# Predictions of a model fitted to DFT for known or invented materials (not first-principles results)

ML-r2SCAN+rVV10 with HSE06 band edges run on Pm-3n Nb3Te(100) on P63mc AlN(0001)A, fit 2 (remark: this method failed a lab check) finished: electron barrier = 2.54 eV
ML-r2SCAN run on Ca4CdF10 (R-3m) finished: hole mass = 4.5 m_e
ML-r2SCAN+rVV10 run on ZnBeTe2 (I-42d) (remark: without LO-TO splitting) finished: highest zone-center phonon = 472 cm-1
ML-LDA run on YFe2Pd5 (I4/mmm), (101) face finished: work function = 4.54 eV
ML-r2SCAN run on glassy germanium boron oxide (B/(Ge+B) = 0.11) (remark: a learned potential made the glass) finished: static dielectric constant = 5.40
ML-r2SCAN with HSE06 band edges run on FePt on top of ZnTe(001) (remark: this method failed a lab check) finished: electron barrier = 1.37 eV
ML-r2SCAN+rVV10 run on film of cubic TiRu(100) on cubic BaMoO3(100) (remark: this method failed a lab check) finished: work of separation = 4.18 J/m²
ML-r2SCAN run on IrAsS (P213), temp. 300 K finished: isotopically pure lattice thermal conductivity = 38 W/(m K)
ML-r2SCAN with HSE06 band edges run on KTcO4 (I41/a), F on O's site (remark: further charges may be stable) finished: transition level above valence band (+1/0) = 2.95 eV
ML-r2SCAN+rVV10 run on film of cubic ThN(100) on cubic InP(110) (remark: this method failed a lab check) finished: work of separation = 1.62 J/m²
ML-r2SCAN run on AgZn on top of Si(111), with Li segregation finished: interface energy = 0.54 J/m²
ML-HSE06 run on MgSiN2 (Pbca), N_i center (remark: further charges may be stable) finished: transition level above valence band (0/-1) = 2.48 eV